Estimates, from a fitted model

For each compound: ML-estimated thermal conductivity [W/(m K)]; ML-estimated hardness H [GPa]; ML-estimated highest Γ-point phonon frequency [cm⁻¹]; ML-estimated formation enthalpy [eV/atom]; ML-estimated characteristic Debye temperature [K]
Zr0.94Nb0.06N (zirconium niobium nitride) | 49, 20, 536, -1.89, 560
Si2.4Ge0.6N3.71O0.22 | 19, 22, 1059, -1.16, 830
Cs3PdBr5 (cesium palladium bromide) | 0.61, 0.63, 219, -1.54, 110
NdAlS3 | 1.4, 3.7, 445, -1.88, 350
CuLa2Se4 | 1.1, 2.7, 222, -1.75, 240
K4O6SeSr | 1.1, 2.1, 730, -1.94, 310
BBiS3 | 1.1, 1.8, 894, -0.42, 210
LaCaVO5 (lanthanum calcium vanadium oxide) | 2.5, 5.0, 867, -3.25, 420
Ge0.97Sn0.03S | 1.6, 1.4, 324, -0.35, 270
CoCl3 (cobalt chloride) | 1.9, 1.8, 382, -0.87, 230
Co3O8 (cobalt oxide) | 7.5, 7.4, 892, -0.71, 430
Lu3Ga5O12 (lutetium gallium oxide) | 7.4, 15, 774, -2.91, 510
CuS2Zr | 2.0, 3.2, 368, -1.31, 300
SnPt3N7 (tin platinum nitride) | 36, 13, 995, 0.35, 410
NbAg3Te4 (niobium silver telluride) (P-43m, cubic) | 1.2, 1.5, 231, -0.26, 140
Ge4Se8.9O0.1 | 1.8, 1.6, 384, -0.32, 180